compound; symmetry; theory; remark; estimated band gap [eV]
K2YGaBr6; R3, #146; ML-HSE06 hybrid DFT; -; 4.16
CaGe5Se6; C2/m, #12; ML-HSE06 hybrid DFT; -; 0.86
Cu2MnGeTe2S2; Fmm2, #42; ML-HSE06 hybrid DFT; -; 0.88
Fe4AlGeO8; Cm, #8; ML-PBE0; -; 1.98
K2ZnSi2O6; P2_1, #4; ML-DD-r²SCANH with spin-orbit coupling; -; 8.25
Fr2AgIBr6; P3m1, #156; ML-HSE06 hybrid DFT; -; 1.30
Sr4Mg5V6O24; I4_122, #98; ML-HSE06 hybrid DFT; -; 4.92
ZnBe2S3; Fdd2, #43; ML-DD-RSH-CAM with spin-orbit coupling; -; 4.74
DyAlInBiSe2S4; P1, #1; ML-G0W0 with spin-orbit coupling; 4f levels left out; 2.39
LiMnCrO4F; P-1, #2; ML-HSE06 hybrid DFT; -; 2.28
Dy2MoO4(SeO3)2; P-1, #2; ML-HSE06 hybrid DFT; 4f levels left out; 4.42
Zr3WN6; I2_13, #199; ML-HSE06 hybrid DFT; -; 2.17
Na4HfTh3N8; R-3m; ML-HSE06 hybrid DFT; -; 0.00
ZnFeMoO4; Imma, #74; ML-HSE06 hybrid DFT; -; 1.39
AuAlSi2O6·H2O; P1; ML-GW (G0W0@r²SCAN); -; 5.30
CsK2TlBr4; P2/m, #10; ML-HSE06 hybrid DFT; -; 4.62
CaCoTe; P4_2/mmc, #131; ML-HSE06 hybrid DFT; -; 0.12
SrTm2S4; Pnma, #62; ML-HSE06+D3; 4f levels left out; 2.70
IrSbSe; Pca2_1, #29; ML-HSE06 with spin-orbit coupling; -; 1.51
KSb3; I4/mcm, #140; ML-HSE06 hybrid DFT; -; 0.64
TlRe3Cl10; C2/m, #12; ML-HSE06 hybrid DFT; -; 2.15
Y6MnSn2S14; P3; ML-HSE06 hybrid DFT; -; 2.59
La3Al2I2; C2/m, #12; ML-HSE06 hybrid DFT; -; 0.00
Be2SeS; P-4m2, #115; ML-GW (G0W0@r²SCAN); -; 4.27